{"formula": "Mn4GaGe", "sg": "P3m1, No. 156", "xc": "ML-OFR2", "energy gain of the FM state over the most stable alternative spin configuration [meV per magnetic atom]": -30}
{"formula": "SrSe2O7", "sg": "P-1, No. 2", "xc": "ML-r2SCAN + SOC", "conduction-band spin splitting Δc [meV]": 0.0}